Estimated by a model fitted to DFT

Crystal; Method; Ideal work of separation [J m-2]
F-43m aluminum phosphide (110) on I-42d copper aluminum disulfide (101); ML-predicted r2SCAN+rVV10; 0.73